Learned estimates of DFT results for known or invented materials.

We ran ML-r2SCAN on melt-quenched amorphous Ge0.58Al0.3Ti0.06Y0.06O1.15N0.45 (remark: a learned potential made the glass) and found that its formation energy E_f is -2.06 eV atom⁻¹.